Neural-network predictions for real and hypothetical materials (not simulated directly).

monoclinic CuTiH2 in P21/m
functional: ML-r2SCAN, from the Fermi surface
⟨ħω_p⟩: 3.25 eV

orthorhombic CdSe2O5(010) slab in Pbcn, from the bulk band edges
functional: ML-r2SCAN
E_vac − E_VBM: 7.15 eV

Cu2HfO4 in C2/c, (24-1) surface
functional: ML-r2SCAN
surface energy γ: 1.42 J m⁻²

monoclinic SnAg2F8 in C2/m
functional: ML-r2SCAN+rVV10
remark: without LO-TO splitting
ω_max(Γ): 595 cm-1

Ti4P3 on β-Ga2O3(100)
functional: ML-r2SCAN with HSE06 band edges
remark: this method failed a lab check
Schottky barrier Φn: 0.13 eV

tetragonal Au7Pd28Ag2Mn3 in P4mm
functional: ML-r2SCAN
predicted band-gap energy: 0.00 eV

orthorhombic CoKO2(110) slab in Cmmm
functional: ML-r2SCAN
E_vac − E_VBM: 2.98 eV

tetragonal Mg6Si4Sn2As9P3 in I4/mcm
functional: ML-r2SCAN
ε(0): 12.0